{"compound": "In0.9375Ga0.0625As/AlAs0.5Sb0.5 on InP(001)", "method": "ML-HSE06 with spin–orbit coupling", "remark": "this method failed a lab check", "valence band step from the second layer to the first layer [eV]": 0.16}
{"compound": "GaAs1−xSbx (x = 0.75)/InxAl1−xP (x = 0.25) grown on GaAs0.375P0.625(001)", "method": "ML-HSE06 with spin–orbit coupling", "remark": "this method failed a lab check", "valence band step from the second layer to the first layer [eV]": 1.93}
{"compound": "InxGa1−xN (x = 0.3125)/InxAl1−xN (x = 0.1875) grown on InN(0001)", "method": "ML-HSE06 with spin–orbit coupling", "remark": "this method failed a lab check", "valence band step from the second layer to the first layer [eV]": 0.41}
{"compound": "CdS1−xSex (x = 0.1875)/GaAs1−xPx (x = 0.4375) grown on In0.55Ga0.45As(001)", "method": "ML-HSE06 with spin–orbit coupling", "remark": "this method failed a lab check", "valence band step from the second layer to the first layer [eV]": -1.24}
{"compound": "InAs/In0.4375Ga0.5625As0.5Sb0.5 on InAs(001)", "method": "ML-HSE06 with spin–orbit coupling", "remark": "this method failed a lab check", "valence band step from the second layer to the first layer [eV]": -0.36}
{"compound": "GaAs1−xSbx (x = 0.6875)/InxAl1−xAs (x = 0.25) grown on GaSb(110)", "method": "ML-HSE06 with spin–orbit coupling", "remark": "this method failed a lab check", "valence band step from the second layer to the first layer [eV]": 0.69}
{"compound": "In0.875Ga0.125As0.4375P0.5625/GaAs1−xSbx (x = 0.9375) grown on InP(001)", "method": "ML-HSE06 with spin–orbit coupling", "remark": "this method failed a lab check", "valence band step from the second layer to the first layer [eV]": -0.98}
{"compound": "Zn0.0625Cd0.9375Se/GaSb on GaAs0.3125Sb0.6875(110)", "method": "ML-HSE06 with spin–orbit coupling", "remark": "this method failed a lab check", "valence band step from the second layer to the first layer [eV]": -1.55}
{"compound": "ZnTe/InxGa1−xAs (x = 0.5) grown on ZnTe(001)", "method": "ML-HSE06 with spin–orbit coupling", "remark": "this method failed a lab check", "valence band step from the second layer to the first layer [eV]": -0.21}
{"compound": "InxGa1−xP (x = 0.125)/GaP grown on AlAs0.875P0.125(001)", "method": "ML-HSE06 with spin–orbit coupling", "remark": "this method failed a lab check", "valence band step from the second layer to the first layer [eV]": -0.04}
{"compound": "AlxGa1−xSb (x = 0.1875)/Al0.875Ga0.125As0.0625Sb0.9375 grown on GaSb(001)", "method": "ML-HSE06 with spin–orbit coupling", "remark": "this method failed a lab check", "valence band step from the second layer to the first layer [eV]": 0.35}
{"compound": "GaSb/GaAs grown on InAs0.625P0.375(001)", "method": "ML-HSE06 with spin–orbit coupling", "remark": "this method failed a lab check", "valence band step from the second layer to the first layer [eV]": 0.42}
{"compound": "GaAs1−xPx (x = 0.4375)/In0.125Ga0.875As0.5625P0.4375 grown on GaAs(001)", "method": "ML-HSE06 with spin–orbit coupling", "remark": "this method failed a lab check", "valence band step from the second layer to the first layer [eV]": 0.03}
{"compound": "InAs/AlxGa1−xP (x = 0.9375) grown on GaAs(001)", "method": "ML-HSE06 with spin–orbit coupling", "remark": "this method failed a lab check", "valence band step from the second layer to the first layer [eV]": 1.17}
{"compound": "InxAl1−xSb (x = 0.8125)/InxGa1−xSb (x = 0.9375) grown on In0.625Al0.375Sb(001)", "method": "ML-HSE06 with spin–orbit coupling", "remark": "this method failed a lab check", "valence band step from the second layer to the first layer [eV]": -0.12}
{"compound": "In0.5Al0.5As0.375Sb0.625/AlSb grown on GaSb(001)", "method": "ML-HSE06 with spin–orbit coupling", "remark": "this method failed a lab check", "valence band step from the second layer to the first layer [eV]": 0.05}